Within ML-r2SCAN+rVV10, glassy Ga0.12Ge0.59Te0.24Se0.05 (remark: a learned potential made the glass) is found to have a mass density (ρ) of 5.34 g cm⁻³.

Within ML-r2SCAN with HSE06 band edges, a Br substitutional on Se (Br_Se) in ordered VSe0.9375S0.0625 (Fmm2, orthorhombic) (remark: further charges may be stable) is found to have a (+/0) defect level above the top of the valence band of 1.76 eV.